Surrogate-model predictions

Calculations on orthorhombic scandium(III) selenide (001) covered by body-centered cubic molybdenum(111) with ML-r²SCAN+rVV10 (remark: this method failed a lab check: work of separation) yield a work of separation of 1.92 J/m².